ML estimates for materials that may not exist.

formula	symmetry	theory	bandwidth of hyperbolic dispersion [eV]
MoNi5Cu2	I4/mmm	ML-DFT-r2SCAN	0.000
MgZrPd2In2	I-42d	ML-DFT-r2SCAN	0.000
Sm2AlGe3Au4	P4/m	ML-DFT-r2SCAN	0.000
CaAu4Sn2Zr	R-3m	ML-DFT-r2SCAN	0.000
SrCa2Ni6Pt5Rh27	P21/m	ML-DFT-r2SCAN	0.000
Ta2PtAl3	R-3m	ML-DFT-r2SCAN	0.000
Zn5Sc2	I4/mmm	ML-DFT-r2SCAN	0.000
Sr4HfAgZn2	R-3m	ML-DFT-r2SCAN	0.000
ScNi2Ir	P4/mmm	ML-DFT-r2SCAN	0.000
Y3MgIn2Sn6Au8	Cmc21	ML-DFT-r2SCAN	0.000
La2IrPd	Pmn2_1	ML-DFT-r2SCAN	0.000
V4TcRu	Cmmm	ML-DFT-r2SCAN	0.000